Estimates from a network trained on simulations for real and hypothetical materials (not simulated directly)

compound & space group & system & method & E$_{f}$ [eV] \\
\hline
NbMg$_{2}$K$_{3}$O$_{6}$ & C2/m, No. 12 & neutral missing oxygen atom, O-rich chemical potentials & ML-r2SCAN+U & 6.75 \\
Cd$_{4}$BaS$_{5}$ & P$\bar{4}$m2, No. 115 & neutral missing sulfur atom, S-rich chemical potentials & ML-r2SCAN+rVV10 & 2.64 \\
ordered Cd$_{0.25}$Zn$_{0.75}$Te & P$\bar{4}$3m, No. 215 & neutral missing zinc atom, Zn-rich chemical potentials & ML-DFT (r2SCAN) & 2.56 \\
Ga$_{2}$MnTe$_{3}$S & P1, No. 1 & neutral missing manganese atom, Mn-rich chemical potentials & ML-DFT (r2SCAN) & 2.65 \\
Ba2Pd15Al2 & R-3m & neutral Pd vacancy, Pd-rich & ML-r2SCAN+rVV10 & 0.69 \\
Ru$_{2}$YB$_{2}$C & I4/mmm, No. 139 & neutral missing boron atom, B-rich chemical potentials & ML-DFT (r2SCAN) & 2.31 \\
Co$_{6}$UGe$_{6}$ & P6/mmm, No. 191 & neutral missing uranium atom, U-rich chemical potentials & ML-DFT (r2SCAN) & 1.65 \\
Ga$_{2}$Rh$_{4}$TiLi & P4/mmm, No. 123 & neutral missing gallium atom, Ga-rich chemical potentials & ML-DFT (r2SCAN) & 3.94 \\